Formula; Space group; Functional; Result
Sr4Au3I; R3; ML-r2SCAN meta-GGA; maximum plasma energy ħω_p 1.90 eV
RbKCeF6; P-31c; ML-r2SCAN meta-GGA; binding energy per atom relative to free atoms (SOC included) 4.76 eV/atom
Mg5TiIn2; Cmmm; ML-r2SCAN meta-GGA; elastic stiffness constant C12 31 GPa
CaSi(AsO4)2; C2/m; ML-DD-r2SCANH with spin-orbit coupling; difference between the lowest direct and fundamental band gaps (E_dir − E_g) in DD-r2SCANH 0.058 eV